# Output of a DFT surrogate for real and hypothetical materials (not calculations)

compound  functional  unrelaxed work of separation [J/m²]
ZrSe$_{2}$ monolayer in contact with Ta(110)  ML-r²SCAN+rVV10  2.31
BiOI monolayer in contact with NbSe$_{2}$  ML-r²SCAN+rVV10  0.24
GaS monolayer in contact with Mo(110)  ML-r²SCAN+rVV10  1.44
antimonene monolayer in contact with Ti(0001)  ML-r²SCAN+rVV10  2.21
SnSe$_{2}$ monolayer in contact with Zn(0001)  ML-r²SCAN+rVV10  0.65
PdSe$_{2}$ monolayer in contact with TaSe$_{2}$  ML-r²SCAN+rVV10  0.29
WSSe monolayer (Se side down) in contact with TiTe$_{2}$  ML-r²SCAN+rVV10  0.28
MoS$_{2}$ monolayer in contact with NiTe$_{2}$  ML-r²SCAN+rVV10  0.30
monolayer HfS2 on Ta2Se  ML-r²SCAN+rVV10  0.38
SnSe$_{2}$ monolayer in contact with AuAl$_{2}$(111)  ML-r²SCAN+rVV10  2.40
PtS$_{2}$ monolayer in contact with Ru(0001)  ML-r²SCAN+rVV10  2.04
MoSSe monolayer (Se side down) in contact with Sb(0001)  ML-r²SCAN+rVV10  0.24
GaS monolayer in contact with ZrC(100)  ML-r²SCAN+rVV10  0.50
SnO monolayer in contact with MoSi$_{2}$(110)  ML-r²SCAN+rVV10  1.30
MoSe$_{2}$ monolayer in contact with Pt(100)  ML-r²SCAN+rVV10  1.43
monolayer Sb2Te3 on NbC(100)  ML-r²SCAN+rVV10  0.68
SnSe monolayer in contact with Al(110)  ML-r²SCAN+rVV10  1.04
monolayer WSSe (Se side down) on Cu(110)  ML-r²SCAN+rVV10  0.87
monolayer phosphorene on RuO2(110)  ML-r²SCAN+rVV10  2.14
WSe$_{2}$ monolayer in contact with Ru(11$\bar{2}$0)  ML-r²SCAN+rVV10  1.42
BiOCl monolayer in contact with NiAl(110)  ML-r²SCAN+rVV10  0.25
WSi$_{2}$N$_{4}$ monolayer in contact with Ru(10$\bar{1}$1)  ML-r²SCAN+rVV10  0.61
ZrNCl monolayer in contact with Os(10$\bar{1}$0)  ML-r²SCAN+rVV10  0.46
GeS monolayer in contact with ZrSiTe  ML-r²SCAN+rVV10  0.29